The neutral O vacancy (V<sub>O</sub>) in Sn<sub>3</sub>TiO<sub>8</sub> (P2) (O-rich chemical potentials) was studied in ML-r2SCAN, where its defect formation energy equals 4.1 eV.
TbMg(110) (Pm-3m) on Sb<sub>2</sub>Te<sub>3</sub>(0001) (R-3m) was studied in ML-r²SCAN+rVV10 with HSE06 band edges (remark: this method failed a lab check; 4f levels left out), where its electron barrier equals -0.2 eV.
Within ML-r²SCAN+rVV10 with HSE06 band edges, the PtTe/1L-MoS<sub>2</sub> contact (remark: this method failed a lab check) is found to have an electron barrier of 0.7 eV.
Cl on S's site in Cs2Ni3S4 (P63/mmc) was studied in ML-HSE06 (remark: further charges may be stable), where its transition level above valence band (+1/0) equals 0.9 eV.
Within ML-r²SCAN+rVV10, amorphous tantalum silicon hafnium oxide (Ta<sub>0.72</sub>Si<sub>0.19</sub>Hf<sub>0.09</sub>O<sub>2.36</sub>) (remark: a learned potential made the glass) is found to have a density of 6.6 g/cm³.
amorphous S74Ge12La8Al6 oxide was studied in ML-r²SCAN+rVV10 (remark: a learned potential made the glass), where its formation energy equals -2.0 eV/atom.
CdTe(110) with a CoGa<sub>3</sub> overlayer was studied in ML-r2SCAN, where its interface energy equals 0.8 J/m².
The (10-1) surface of Ga3SSe6 (P21/m) was studied in ML-r²SCAN+rVV10, where its surface energy equals 0.2 J/m2.
NaCuTe2SeS2 (P1) was studied in ML-r²SCAN+rVV10, where its hole mass equals 0.9 m_e.
Within ML-r²SCAN+rVV10, the Pb<sub>5</sub>S<sub>2</sub>I<sub>6</sub> homobilayer (remark: this method failed a lab check) is found to have a work of separation of 0.22 J/m².
Sc(0001) on AlPO4(10−12) (berlinite structure) was studied in ML-r²SCAN+rVV10 (remark: this method failed a lab check), where its work of separation equals 2.0 J/m².
Within ML-HSE06+SOC, the CdS<sub>0.0625</sub>Se<sub>0.9375</sub>/ZnSe heterojunction, (001) orientation, at the in-plane lattice constant of CdSe<sub>0.5</sub>Te<sub>0.5</sub> (remark: this method failed a lab check) is found to have a hole barrier from the first layer into the second of -0.3 eV.
The N vacancy (V<sub>N</sub>) in HfZnLuN<sub>3</sub> (P6<sub>3</sub>mc) was studied in ML-r²SCAN with HSE06 band edges (remark: further charges may be stable), where its transition level above valence band (+1/0) equals 2.3 eV.
the interface between In(101) and LaGaO<sub>3</sub>(010) (orthorhombic perovskite structure) was studied in ML-r²SCAN+rVV10 (remark: this method failed a lab check), where its work of separation equals 1.7 J/m².
Within ML-r²SCAN+rVV10 with HSE06 band edges, the interface between Co(0001) and Li<sub>2</sub>O(110) (antifluorite structure) is found to have an electron barrier of 3.5 eV.
Co2Te3O8 (C2/c) was studied in an ML model of an optimally tuned hybrid with spin-orbit coupling, where its estimated band gap equals 4.2 eV.
LaSrSbTe (R3m) was studied in ML-HSE06, where its estimated band gap equals 0.9 eV.
neodymium gallate (R-3c) (T/K = 300) was studied in ML-r2SCAN, where its isotopically pure lattice thermal conductivity equals 3 W/(m K).
Within ML-r²SCAN+rVV10, bilayer Nb3IrS8 (remark: this method failed a lab check) is found to have a work of separation of 0.35 J/m².
amorphous La54Bi46 oxynitride with 10% N was studied in ML-r2SCAN (remark: a learned potential made the glass), where its static dielectric constant equals 23.
Within ML-r2SCAN, amorphous silicon scandium oxide (Si<sub>0.85</sub>Sc<sub>0.15</sub>O<sub>1.925</sub>) (remark: a learned potential made the glass) is found to have an estimated gap with tail states of 4.6 eV.
Al<sub>5</sub>MgTe<sub>6</sub>S<sub>2</sub> (Pmc2<sub>1</sub>) was studied in ML-r2SCAN, where its energy of formation equals -0.7 eV/atom.
Ga<sub>2</sub>BeSb<sub>6</sub>O<sub>13</sub> (Pbam) was studied in ML-r2SCAN, where its energy of formation equals -1.7 eV/atom.
Within ML-r²SCAN with HSE06 band edges, a substitutional Cl impurity at the O site (Cl<sub>O</sub>) in yttrium tantalate (P2/c) (growth conditions giving the lowest defect formation energy) (remark: further charges may be stable) is found to have a formation energy with Fermi level in mid gap of 1.0 eV.
The (10-11) surface plane of Sn<sub>4</sub>Pd (P3<sub>1</sub>21) was studied in ML-r2SCAN, where its surface energy equals 0.5 J/m2.
The (0001) surface plane of Ti<sub>2</sub>Te<sub>3</sub> (P6<sub>3</sub>/m) was studied in ML-r2SCAN, where its surface energy equals 0.5 J/m2.
Zn<sub>6</sub>Ir<sub>5</sub>Mg (Immm) was studied in ML-r2SCAN, where its shear modulus equals 79 GPa.
Within ML-r2SCAN, Pd<sub>4</sub>RhMg<sub>5</sub> (P4/mmm) is found to have a plasma frequency of 5.4 eV.
Ni<sub>2</sub>CrSrRb<sub>3</sub>F<sub>14</sub> (P-3m1) was studied in ML-r²SCAN+U+rVV10, where its hole mass equals 12 m_e.
Within ML-r2SCAN, amorphous SiO2/HfO2 with an oxide layer of 50% U and 50% Ti (remark: a learned potential made the glass; this method failed a lab check; the HfO2 is largely crystalline) is found to have a threshold shift of -0.22 V.
Within ML-r²SCAN with HSE06 band edges, CaGe on GaN(10-10) (remark: this method failed a lab check) is found to have an electron barrier of 0.9 eV.
Cr<sub>6</sub>GaLi<sub>7</sub>O<sub>14</sub> (R-3) was studied in ML-r²SCAN+U, where its energy of formation equals -2.4 eV/atom.